At the ML-r²SCAN level, GaInCa2S5 (Cmc2_1) shows a r2SCAN electronic dielectric constant of 5.79.
At the ML-r2SCAN+rVV10 level, P42/nmc ZrO2(100) on F-43m SiGe(110) (remark: this method failed a lab check) shows an interfacial work of separation of 1.62 J m⁻².
At the ML-r²SCAN level, amorphous Ta32Si29Mg25Al14 oxide (remark: a learned potential made the glass) shows an estimated electronic gap counting tail states of 3.95 eV.
At the ML-r²SCAN level, Cu11Hf5Si6 (R-3m) shows a shear modulus μ of 88 GPa.
At the ML-r2SCAN+rVV10 with HSE06 band edges level, monolayer zirconium disulfide contacted by Td-WTe2 (remark: this method failed a lab check) shows a ΦBn of 0.26 eV.
At the ML-r2SCAN+rVV10 with HSE06 band edges level, P4/nmm BaHBr(001) on Pm-3m TlBr(110) shows a valence band offset of the film with respect to the substrate of -0.27 eV.
According to ML-HSE06, In2MgS4 (P4_122) has a high-frequency dielectric constant of 5.77.
At the ML-HSE06 level, a V(O) center in Al2Lu4O9 (P2_1/c) (remark: further charges may be stable) shows a (+/0) donor level above the valence band of 4.39 eV.
At the ML-r²SCAN level, a-Se-In-Sn (40 at.% In and 12 at.% Sn, balance Se) (remark: a learned potential made the glass) shows a static dielectric constant ε0 of 27.1.
At the ML-r2SCAN+rVV10 level, RbLi3La5Se3 (Cmcm) shows an E_form of -1.09 eV per atom.
At the ML-r2SCAN+rVV10 with HSE06 band edges level, a V(Sr) center in Al2SrTe4 (P4/nbm) (remark: further charges may be stable) shows a (+/0) donor level above the valence band of 0.06 eV.
At the ML-PBEsol+U level, Sr6Ni5O15 (R32) (remark: without LO-TO splitting) shows a highest phonon wavenumber at q = 0 (without LO–TO splitting) of 666 1/cm.
According to ML-HSE06 on a learned potential's paths, O diffusion via vacancies in M'-type TaTmO4 (ion charge: -2, path: the easiest) has a barrier height for migration of 0.94 eV.
At the ML-r²SCAN level, a dilute Ir dopant in Y (Fm-3m) shows an impurity solution energy relative to its pure element of -1.19 eV.
According to ML-HSE06, Tl3Rb2I5 (C2/m) has an estimated band gap Eg of 3.35 eV.
According to ML-r²SCAN, ScBiO3 (R-3) (temperature: 300) has a κL (avg., isotopically pure, 300 K, r2SCAN-BTE) of 5.1 W/m·K.
According to ML-r2SCAN+rVV10, C9H9N5O (P-1) has an E_form of -0.04 eV per atom.
At the ML-r2SCAN and r2SCAN+rVV10 level, MgHfBa2Te2Se4 (P-1) shows an ε(0) of 20.4.
At the ML-r2SCAN+rVV10 level, magnesium oxide (001) covered by bismuth(0001) (remark: this method failed a lab check) shows an interfacial work of separation of 0.31 J m⁻².
At the ML-HSE06 level, a-Ge-Y-La-O (cation ratio Ge:Y:La = 49:42:9) (remark: a learned potential made the glass) shows an estimated electronic gap counting tail states of 4.97 eV.
At the ML-r2SCAN+rVV10 level, ruthenium dioxide (100) covered by indium(101) (remark: this method failed a lab check) shows an interfacial work of separation of 1.79 J m⁻².
According to ML-HSE06 with spin-orbit coupling where it matters, over all directions, K4La3PuTiW2O16 (P63/mmc) has a conduction-band effective mass of 3.0 m0.
At the ML-r²SCAN level, TiCo2Au (Fm-3m) shows a bulk elastic modulus of 170 GPa.
At the ML-r2SCAN+rVV10 level, a-Al-Zr-P-Sr-O (cation ratio Al:Zr:P:Sr = 59:25:9:7) (remark: a learned potential made the glass) shows a density of 3.80 g/cm3.